Compound, Space group, System, Method, Remark, Result
Tl3VO4, P63, "(11-20) surface, from the bulk band edges", ML-DFT-r2SCAN, -, ionization energy 5.49 eV
amorphous As19Te48S22Se11, -, -, ML-DFT-r2SCAN, a learned potential made the glass, zero-frequency dielectric constant 21.2
monoclinic C₁₁H₁₁NO₂, P2₁, -, ML-DFT-r2SCAN, -, total (electronic + ionic) dielectric constant 3.87
a-Al₀.₆₁Si₀.₂₉La₀.₁O₁.₂₂N₀.₂₉, -, -, ML-DFT-HSE06, a learned potential made the glass, estimated Eg including tail states 4.45 eV
cubic Cu6 Se8 Sn1 W1, F-43m, temperature: 300, ML-DFT-r2SCAN, -, "κL (avg., isotopically pure, 300 K, r2SCAN-BTE) 5.4 W m⁻¹ K⁻¹"
RbAgO(101) [I4/mmm] covered by Hf₃AlN(010) [Cmcm], -, -, ML-r2SCAN+rVV10 with HSE06 band edges, this method failed a lab check, Schottky barrier Φn 0.48 eV
Hf₇₄Cu₂₆ amorphous alloy (ρ = 2.631 g/cm³), -, -, ML-DFT-r2SCAN, a learned potential made the glass, zero-frequency dielectric constant 17.4
triclinic Al2 Cu1 F18 Ga2 Zr1, P-1, -, ML-DFT-r2SCAN, without LO-TO splitting, maximum zone-center phonon frequency (no LO-TO splitting) 716 cm-1
a-Al₀.₆₁Si₀.₃₉O₀.₈₅N₀.₅₇, -, -, ML-DFT-HSE06, a learned potential made the glass, estimated Eg including tail states 4.18 eV
Co₆₅Fe₂₀Y₁₁Si₄ amorphous alloy, -, -, ML-DFT-r2SCAN, a learned potential made the glass, formation energy E_f -0.01 eV atom⁻¹
Mn, I-43m, dilute Sr solute, ML-DFT-r2SCAN, -, enthalpy of solution from the pure element 2.50 eV
monoclinic H1 P2 Rb1 S6, C2/c, -, ML-r2SCAN+rVV10, -, estimated bandgap energy 2.52 eV
orthorhombic Au1 Sc1 Si1, Pnma, (101) slab, ML-DFT-r2SCAN, -, WF 3.64 eV
monoclinic Br6 Pb1 Pt1, C2/c, Sc substituting for Pt (Sc_Pt), "an ML model of the study of a defect (r2SCAN+rVV10, against HSE06's band edges)", further charges may be stable, defect formation enthalpy at mid-gap EF under the growth conditions most favourable to the defect 0.68 eV
trigonal P3 S6 Tm4 Y3, P31m, (2-1-13) slab, ML-r2SCAN+rVV10, -, E_surf 0.90 J m⁻²
Y3As2, Fddd, -, ML-r2SCAN+D4, -, B0 70 GPa
"In₀.₁₈₇₅Ga₀.₈₁₂₅As₀.₇₅P₀.₂₅/aluminum arsenide heterostructure, (001) orientation, at the in-plane lattice constant of GaAs", -, -, ML-HSE06 with spin–orbit coupling, this method failed a lab check, valence band step from the second layer to the first layer 0.52 eV
Fm-3m Rh2P(100) on Pnma YCrO3(100), -, -, ML-r2SCAN+rVV10 with HSE06 band edges, this method failed a lab check, Schottky barrier Φn 2.21 eV
trigonal O8 Ti2 Tl1 V1, P-3m1, -, ML-DFT-r2SCAN, -, effective mass of electrons 1.67 m_e
Mn5Fe, P-3m1, (01-11) surface, ML-DFT-r2SCAN, -, WF 3.80 eV
rhombohedral Ir1 La2 Te1, R-3m, -, ML-r2SCAN+rVV10, -, estimated bandgap energy 0.00 eV
Sc7B10C2, Immm, -, ML-DFT-r2SCAN, -, ΔHf -0.82 eV atom⁻¹
triclinic B2 Ga1 Li3 O6, P-1, "(-112) slab, from the bulk band edges", ML-DFT-HSE06, -, ionization energy 7.60 eV
titanium diantimonide/diamond(110), -, -, ML-DFT-r2SCAN, -, interface energy E_int 3.70 J m⁻²